## Zn2CuNiW2 [P4mm], (001) surface
ML-RPBE results
RPBE-calculated hydrogen adsorption energy ΔE_H*: -0.11 eV